Machine-learning estimates, not calculations

We ran surrogate r2SCAN+rVV10 on a film of rhombohedral SmSI(0001) on tetragonal BiOBr(001) and found that its work of separation per unit area is 0.17 J m-2.
When P42/mnm Ti2N(111) on P63mc CdBr2(0001) [4H polytype] is calculated with surrogate r2SCAN+rVV10 (remark: this method failed a lab check: work of separation), the work of separation per unit area is 1.42 J m-2.
When YSi(010) covered by Ti(0001) is calculated with surrogate r2SCAN+rVV10 (remark: this method has passed no lab check, and failed one on pairs that react), the interface separation energy is 2.46 J m-2.
We ran surrogate r2SCAN+rVV10 on CaO(110) covered by Fe(110) (remark: this method failed a lab check: a work of adhesion's change between two substrates) and found that its interface separation energy is 1.78 J m-2.